{"formula": "AgScSnO3", "sg": "Pnma, #62", "xc": "ML-DFT (r2SCAN)", "electron effective mass [m₀]": 0.7}
{"formula": "ZnO(0001)–Au5Sn interface", "xc": "ML-r²SCAN with HSE06 band edges", "remark": "this method failed a lab check", "electron barrier height [eV]": -0.1}
{"formula": "iridium containing dissolved zirconium at 500 kelvin", "xc": "ML-DFT (r2SCAN)", "grain boundary segregation free energy [eV]": -0.8}
{"formula": "Ni(111)/VSi-terminated A15-structured V3Si(001)", "xc": "ML-r²SCAN+rVV10", "remark": "this method failed a lab check", "work of separation [J/m^2]": 4.6}
{"formula": "bilayer Ca2CoO2Br2", "xc": "ML-r²SCAN+rVV10", "remark": "this method failed a lab check", "work of separation [J/m^2]": 0.30}
{"formula": "PbTiO3–CaHf0.5Sn0.5O3 heterointerface (substrate: CaTiO3(001))", "xc": "an ML model of a dielectric-dependent hybrid + spin-orbit coupling", "remark": "this method failed a lab check", "VBO (PbTiO3 relative to CaHf0.5Sn0.5O3) [eV]": 1.9}
{"formula": "NdNi4Cu", "sg": "Cmmm, #65", "xc": "ML-DFT (r2SCAN)", "intraband plasma frequency [eV]": 3.8}
{"formula": "ZnPb2F6", "sg": "C2/c, #15", "xc": "ML-hybrid DFT (HSE06)", "predicted band gap Eg [eV]": 5.8}
{"formula": "HfSnTe4", "sg": "Cmc2_1, #36", "case": "(100) facet", "xc": "ML-r²SCAN+rVV10", "ionization potential (IP) [eV]": 4.8}
{"formula": "SrCaAuSb", "sg": "F-43m, #216", "xc": "ML-r²SCAN+rVV10", "hole eff. mass [m₀]": 0.15}
{"formula": "titanium", "sg": "P6_3/mmc, #194", "case": "isolated Zn solute atom", "xc": "ML-DFT (r2SCAN)", "E_sol relative to the pure solute element [eV]": -0.3}
{"formula": "Nb on N-terminated diamond(110)", "xc": "ML-DFT (r2SCAN)", "energy per unit interface area [J/m^2]": 4.2}
{"formula": "CaSnO3/LaAl0.5Sc0.5O3 on SrTiO3(001)", "xc": "an ML model of a dielectric-dependent hybrid + spin-orbit coupling", "remark": "this method failed a lab check", "CBO (LaAl0.5Sc0.5O3 relative to CaSnO3) [eV]": 2.0}
{"formula": "amorphous 82.9SiO2–10.5B2O3–6.6TiO2 (mol%)", "xc": "ML-r²SCAN with HSE06's shift", "remark": "a learned potential made the glass; this method failed a lab check", "predicted Tauc optical gap [eV]": 5.4}
{"formula": "Er3NiZn3Sc2", "sg": "P-43m, #215", "xc": "ML-DFT (r2SCAN)", "remark": "without LO-TO splitting", "highest optical phonon frequency at Γ [cm-1]": 208}
{"formula": "Si22La16.3B2.4O33.8N25.5 glass", "xc": "ML-r²SCAN+rVV10", "remark": "a learned potential made the glass", "mass density [g cm⁻³]": 4.5}
{"formula": "Sn2SiS6", "sg": "C2/c, #15", "case": "(010) facet, from the bulk band edges", "xc": "ML-hybrid DFT (HSE06)", "ionization potential (IP) [eV]": 6.7}
{"formula": "ZnTe", "sg": "Pnma", "case": "neutral Te vacancy, Te-rich", "xc": "ML-r²SCAN+D4", "defect formation enthalpy ΔHf [eV]": 2.8}
{"formula": "FeMoF6", "sg": "R-3", "xc": "ML-hybrid DFT (HSE06)", "high-frequency dielectric constant ε∞": 2.9}
{"formula": "zirconium", "sg": "C2/m, #12", "case": "isolated Nb solute atom", "xc": "ML-r²SCAN+rVV10", "E_sol relative to the pure solute element [eV]": 0.6}
{"formula": "In2Ti3N6", "sg": "I4_1/amd, #141", "xc": "ML-DFT (r2SCAN)", "modulus of rigidity (G) [GPa]": 98}
{"formula": "aluminum orthoniobate", "sg": "C2/m, #12", "case": "point defect W_Nb", "xc": "ML-hybrid DFT (HSE06)", "remark": "further charges may be stable", "(+/0) defect level above the top of the valence band [eV]": 4.0}
{"formula": "amorphous Nb59S11Se30", "xc": "ML-r²SCAN with HSE06's shift", "remark": "a learned potential made the glass; this method failed a lab check", "predicted Tauc optical gap [eV]": 2.5}
{"formula": "amorphous SiO2/HfO2 with a mixed-oxide dipole layer (50% V, 50% Ta)", "xc": "ML-DFT (r2SCAN)", "remark": "a learned potential made the glass; this method failed a lab check; the HfO2 is largely crystalline", "ΔVt [V]": -0.29}
{"formula": "Si3W/HfO2", "xc": "ML-DFT (r2SCAN)", "remark": "a learned potential made the glass", "ideal work of separation with unrelaxed surfaces [J/m^2]": 1.7}
{"formula": "amorphous Ta71Hf16Zr7Ti6 oxide", "xc": "ML-r²SCAN+rVV10", "remark": "a learned potential made the glass", "mass density [g cm⁻³]": 7.5}
{"formula": "CrPd9Cu2", "sg": "Aem2, #39", "case": "(111) facet", "xc": "ML-DFT (r2SCAN)", "γ_surf [J/m^2]": 1.6}
{"formula": "molybdenum", "sg": "Pm-3n, #223", "case": "isolated Sn solute atom", "xc": "ML-DFT (r2SCAN)", "E_sol relative to the pure solute element [eV]": 0.3}
{"formula": "Hf18.8Sr16.2Zr8.8O25.9N30.4 glass", "xc": "ML-r²SCAN with HSE06's shift", "remark": "a learned potential made the glass; this method failed a lab check", "predicted Tauc optical gap [eV]": 3.1}
{"formula": "CaLa2N2", "sg": "Immm, #71", "xc": "ML-DFT (r2SCAN)", "intraband plasma frequency [eV]": 2.9}
{"formula": "amorphous Si92Hf8 oxynitride with 32% N", "xc": "ML-r²SCAN+rVV10", "remark": "a learned potential made the glass", "Young modulus [GPa]": 121}
{"formula": "MnFeAlS4", "sg": "P4_122, #91", "case": "neutral point defect V_Mn, Mn-rich regime", "xc": "ML-r²SCAN+rVV10", "defect formation enthalpy ΔHf [eV]": 3.0}